These calculated values have been blurred a little, so none is exact.

For Te incorporated on Ge or Si sites at the boundary between the Si0.75Ge0.25 layer and the underlying Si(110) (1.19 x 10^14 cm^-2) (remark: the alloy is an ordered stand-in), we find the approximate r2SCAN energy relative to the main interface site (in place of Ge, in the interior of Si0.75Ge0.25) to be about -0.07 eV.
As for Sr at the Hf position complexed with Al at the Hf position in monoclinic HZO (#7, ordered arrangement of the alloy atoms) (remark: the host may rearrange around Al_Hf–Sr_Hf(-1)), the binding energy (positive if they attract) (Al_Hf(-1) + Sr_Hf(0) → Al_Hf–Sr_Hf(-1)) with approximate PBE0 comes out at 1.46 eV.
Approximate HSE06 predicts the binding energy (positive if they attract) (between neutral defects) for Li in an interstitial position complexed with Li at the Ga position in beta-gallium oxide to be 4.04 eV.
For C on O's site next to In on Hf's site in monoclinic HfO2 (P21/c), we find the approximate r2SCAN lowest energy found relative to the nearest pair (charge -3, 3.84 Å apart) to be 0.00 eV.
In the case of Zn at the Ga position complexed with Cu at the Ga position in zinc-blende gallium arsenide (#216), the transition level below conduction band (-1/-2) from approximate HSE06 is about 1.35 eV.
Approximate r2SCAN | the Rh Σ9(221) GB with Cl segregated to both the expanded and the compressed substitutional site | segregation energy per defect | about -2.29 eV
Note on antimony substituted for germanium or silicon at the interface of Ge grown on Si(001) (1.69 x 10^14 cm^-2): segregation energy (from the interior of Ge) with approximate HSE06 is -0.09 eV.
The approximate r2SCAN result for the lowest energy found relative to the nearest pair (charge -2, 4.54 Å apart) of Y at the Hf position complexed with Lu at the Hf position in monoclinic hafnium oxide (#14) is -0.3 eV.
At the approximate PBE0 level, the transition level above valence band (+1/0) for Y at the Zr position complexed with W at the Hf position in monoclinic HZO (#7, ordered arrangement of the alloy atoms) is 3.9 eV.
The entry for an amorphous Ti0.33(Si,Ge)0.67 contact to Si0.5Ge0.5 (sample 2) with one Ge atom in the film (site 1, coordinated to 1 Ti and 4 Ge) replaced by As records the approximate HSE06+SOC segregation energy from the bulk as -1.25 eV.
Using approximate HSE06, we find that the segregation energy (from the interior of GaAs) for Te in place of As at the interface of In0.25Ga0.75As on GaAs(001) (1.56×10¹⁴ per cm²) is about -0.05 eV.
